crystal & space group & method & plasma energy ħω_p [eV] \\
\hline
Ti4TaZn3 & P4/mmm & ML-r²SCAN & 2.75 \\